Neural-network predictions for possibly hypothetical materials

[ML-r2SCAN] K3InV2O8 (C2/m): estimated direct gap Eg^dir = 3.92 eV